# Surrogate-model predictions (not first-principles results)

With ML-DFT-HSE06, we obtain for V_Se in HgRh2Se4 (Fd-3m) (remark: further charges may be stable) an E_CBM - E(0/+1) of 0.40 eV.
Calculations on AsOF3 (Aem2) (300 K) with ML-r2SCAN+rVV10 yield a 100 × τ_4ph⁻¹/τ_total⁻¹ for heat-carrying modes of 36.4.